Output of a DFT surrogate for real and hypothetical materials (not simulated directly)

Tl-doped Ti at 550 K was studied in ML-r2SCAN, where its Gibbs energy of GB segregation equals -0.34 eV.
Pd-doped Au at 400 K was studied in ML-r2SCAN, where its Gibbs energy of GB segregation equals -0.05 eV.
Ca-doped Rh at 600 K was studied in ML-r2SCAN, where its Gibbs energy of GB segregation equals -1.22 eV.
Li in Al at 850 K was studied in ML-r2SCAN, where its Gibbs energy of GB segregation equals -0.20 eV.
Sb-doped W at 700 K was studied in ML-r2SCAN, where its Gibbs energy of GB segregation equals -1.83 eV.
Within ML-r2SCAN, H-doped Ag at 550 K is found to have a Gibbs energy of GB segregation of 0.00 eV.
I-doped Ru at 600 K was studied in ML-r2SCAN, where its Gibbs energy of GB segregation equals -1.44 eV.
Within ML-r2SCAN, Fe-doped Au at 450 K is found to have a Gibbs energy of GB segregation of -0.09 eV.